Surrogate-model predictions

Crystal, Functional, Remark, W_sep [J m⁻²]
film of Pm-3m NbIr3 (100) on P63/mmc SrAgP (10-14), estimated r2SCAN+rVV10, this method failed a lab check: work of separation, 2.82
film of R-3m Pt3Te4 (0001) on I4/mmm Pr2O2Te (101), estimated r2SCAN+rVV10, this method failed a lab check: work of separation, 0.57
film of Fm-3m CoSi2 (110) on Pm-3m PrMg (100), estimated r2SCAN+rVV10, -, 3.11
I4/mcm Cr5B3(001) on Fd-3m C(100), estimated r2SCAN+rVV10, this method failed a lab check: work of separation, 7.04
Cu3Au(111) on SnO2(101) (rutile structure), estimated r2SCAN+rVV10, this method failed a lab check: a work of adhesion's change between two substrates, 1.82
Pm-3m YbPd(111) on Pm-3m LaZn(111), estimated r2SCAN+rVV10, -, 2.99
Fm-3m InTe(111) on I41/amd Mo2N(100), estimated r2SCAN+rVV10, -, 1.73
C2/c Cu6Sn5(001) on R3m CsGeI3(11-20), estimated r2SCAN+rVV10, this method failed a lab check: work of separation, 0.42
P21/m HfSe3(001) on Fm-3m CaF2(110), estimated r2SCAN+rVV10, -, 0.31
CuPd (110)–rock salt-structured TaC (110) interface, estimated r2SCAN+rVV10, "this method has passed no lab check, and failed one on pairs that react", 3.96
film of C2/c Cu6Sn5 (001) on F-43m AlSb (110), estimated r2SCAN+rVV10, this method failed a lab check: work of separation, 1.23
film of R-3m NaHoS2 (10-14) on Pm-3m LaAlO3 (110), estimated r2SCAN+rVV10, -, 0.94
film of Pnma TiSi (001) on Fddd Sc2Te3 (001), estimated r2SCAN+rVV10, this method failed a lab check: work of separation, 0.88
film of Fm-3m ScSb (100) on F-43m GaN (100), estimated r2SCAN+rVV10, this method failed a lab check: work of separation, 2.39
film of Fd-3m LuRh2 (111) on Pm-3m TbHg (111), estimated r2SCAN+rVV10, -, 3.92
film of Pm-3m LaPb3 (111) on Fm-3m HfO2 (111), estimated r2SCAN+rVV10, this method failed a lab check: work of separation, 0.8
film of Pm-3m CsHgF3 (100) on P42/mnm GeO2 (100), estimated r2SCAN+rVV10, -, 0.56
film of P63/mmc Ti2AlC (0001) on Pm-3n Nb3Sn (110), estimated r2SCAN+rVV10, -, 3.91
film of I4/mmm SrGa4 (103) on P63/mmc LaSeF (10-10), estimated r2SCAN+rVV10, this method failed a lab check: work of separation, 0.55
film of P213 ZrOS (110) on P-4m2 AlGaAs2 (100) [zincblende (110)], estimated r2SCAN+rVV10, -, 1.54
film of Pm-3m SrMg (110) on I4/mcm W5Si3 (110), estimated r2SCAN+rVV10, -, 2.3
film of Fd-3m YNi2 (111) on R3m MoS2 (0001), estimated r2SCAN+rVV10, this method failed a lab check: work of separation, 1.84
film of P63/mmc C (0001) on Fm-3m Na2Te (110), estimated r2SCAN+rVV10, this method failed a lab check: work of separation, 0.22
Hf (0001)–wurtzite-structured BeO (11−20) interface, estimated r2SCAN+rVV10, this method failed a lab check: a work of adhesion's change between two substrates, 1.22